| Crystal | Theory | Interface energy [J/m²] |
|---|---|---|
| TiZn2/AlN(0001) interface | ML-r2SCAN | 1.6 |